formula & symmetry & functional & v_F,rms [×10⁵ m/s] \\
\hline
Al11Ga6Co15 intermetallic & R-3m & ML-DFT-r2SCAN & 4.3 \\